Estimated by a model fitted to DFT

formula & theory & remark & W$_{sep}$ [J/m²] \\
\hline
cubic CsPbCl$_{3}$(100)/rhombohedral MoS$_{2}$(0001) junction & ML-estimated r2SCAN+rVV10 & - & 0.3 \\
Cu(111) on Ta2Si(112) (CuAl2 structure) & ML-estimated r2SCAN+rVV10 & this method has passed no lab check, and failed one on pairs that react & 3.5 \\
cubic PdCu$_{3}$(111)/tetragonal Hf$_{3}$Te$_{2}$(001) junction & ML-estimated r2SCAN+rVV10 & - & 1 \\
I-42d ZnGeP2(110) on Fm-3m NaCl(110) & ML-estimated r2SCAN+rVV10 & - & 0.6 \\
Ibam SiSe2(010) on F-43m AlAs(110) & ML-estimated r2SCAN+rVV10 & - & 0.2 \\
R-3m MgCN2(01-12) on R-3m CuCrO2(11-20) & ML-estimated r2SCAN+rVV10 & - & 1 \\
Pnma PbBr2(101) on Pnma Mg2SiO4(100) & ML-estimated r2SCAN+rVV10 & - & 0.8 \\
Mg(0001) coating on tetragonal zirconia-type ZrO$_{2}$(101) & ML-estimated r2SCAN+rVV10 & this method failed a lab check: a work of adhesion's change between two substrates & 0.8 \\
Fm-3m NbN(100) on P6/mmm LaGa2(10-12) & ML-estimated r2SCAN+rVV10 & - & 1.7 \\
cubic ZrRu(100)/orthorhombic BaPd(010) junction & ML-estimated r2SCAN+rVV10 & - & 2.2 \\
fluorite CaF$_{2}$(110)/orthorhombic NdGaO$_{3}$(001) junction & ML-estimated r2SCAN+rVV10 & - & 1.3 \\
tetragonal Ir$_{3}$Si(110)/orthorhombic K$_{2}$PtS$_{2}$(011) junction & ML-estimated r2SCAN+rVV10 & this method failed a lab check: work of separation & 1.5 \\
Fm-3m MgSe(100) on R-3m NaYS2(10-14) & ML-estimated r2SCAN+rVV10 & - & 1.2 \\
hexagonal Mo$_{2}$GaC(0001)/hexagonal Nb$_{5}$N$_{6}$(10-10) junction & ML-estimated r2SCAN+rVV10 & - & 4.5 \\
hexagonal Pd$_{2}$Si(10-10)/zircon-type TbVO$_{4}$(100) junction & ML-estimated r2SCAN+rVV10 & this method failed a lab check: work of separation & 1.2 \\
P63/mcm Hf5Si3(0001) on P63/mmc RhTe(10-11) & ML-estimated r2SCAN+rVV10 & - & 3.9 \\